formula & space group & system & theory & remark & result \\
\hline
Cu3GeSe4 & #121 & (211) surface & ML-DFT (r2SCAN) & - & surface energy 0.50 J/m2 \\
Y4V2Li & #183 & (11-21) surface & ML-DFT (r2SCAN) & - & surface energy 1.06 J/m2 \\
Zr3Ge2HN7 & Cmc21 & - & ML-DFT (r2SCAN) & - & predicted band gap 2.00 eV \\
crystalline CuRh/a-Al2O3 interface, with 7 interfacial O atoms per nm² & - & - & ML-DFT (r2SCAN) & a learned potential made the glass & unrelaxed work of separation 1.63 J/m² \\
Ag3GaSiO5 & P-1 & - & ML-DFT (PBEsol) & - & bulk modulus 93 GPa \\
amorphous Ca58La26Zr16 (at.%) & - & - & ML-DFT (r2SCAN) & a learned potential made the glass & density 3.14 g/cm³ \\
Ti2GeAs12Pb6 & #147 & - & ML-r2SCAN+rVV10 & - & shear modulus 20.6 GPa \\
amorphous Ge34Sb28S38 (at.%) & - & - & ML-r2SCAN+D3 & a learned potential made the glass & formation energy -0.08 eV/atom \\
Sb solute in hcp Co at 550 K & - & - & ML-DFT (r2SCAN) & - & free energy of segregation to grain boundaries -0.60 eV \\
amorphous Si61N27B12 (2.268 g/cm3) & - & - & ML-DFT (r2SCAN) & a learned potential made the glass & static dielectric constant 13.8 \\
P63/mmc InGaO3(0001) on I-42d CuGaSe2(101) & - & - & ML-r2SCAN+rVV10 & this method failed a lab check & work of separation 0.76 J/m² \\
TaCd3 & Pm-3m & (311) surface & ML-DFT (PBEsol) & - & surface energy 1.48 J/m2 \\